tantalum titanium germanium oxide glass (Ti/(Ta+Ti+Ge) = 0.2, Ge/(Ta+Ti+Ge) = 0.16)
functional: ML-r²SCAN+rVV10
remark: a learned potential made the glass
average bond length: 1.922 Å

glassy Ni-Al-Nb-Ta (22 at.% Al, 5 at.% Nb and 4 at.% Ta, balance Ni)
functional: ML-r2SCAN
remark: a learned potential made the glass
average bond length: 2.555 Å

zirconium barium silicon oxide glass (Ba/(Zr+Ba+Si) = 0.32, Si/(Zr+Ba+Si) = 0.22)
functional: ML-r²SCAN+rVV10
remark: a learned potential made the glass
average bond length: 2.324 Å

Se-Te-Ge glass (45 at.% Te and 7 at.% Ge, balance Se)
functional: ML-r²SCAN+rVV10
remark: a learned potential made the glass
average bond length: 2.578 Å

amorphous Ag17Ta9Se72P2
functional: ML-r²SCAN+rVV10
remark: a learned potential made the glass
average bond length: 2.562 Å

Ni-Zr-N glass (39 at.% Zr and 11 at.% N, balance Ni)
functional: ML-r2SCAN
remark: a learned potential made the glass
average bond length: 2.721 Å

As-H glass (27 at.% H, balance As, 2.288 g/cm3)
functional: ML-r²SCAN+rVV10
remark: a learned potential made the glass
average bond length: 2.354 Å

lead hafnium oxide glass (Pb0.88Hf0.12O1.12)
functional: ML-r²SCAN+rVV10
remark: a learned potential made the glass
average bond length: 2.287 Å